ML estimates for materials that may not exist:

Formula, Space group, Method, Remark, Highest Γ-point phonon frequency [cm-1]
W2Zr3C4, P-3m1, ML-r2SCAN, without LO-TO splitting, 695
Rb2WO8, P2_1/c, ML-r2SCAN, without LO-TO splitting, 1024